{"compound": "Ag2Cu(CO3)2", "space_group": "#14", "system": "T/K = 300", "method": "ML-r²SCAN", "phonon thermal conductivity (κph) [W/(m K)]": 1.03}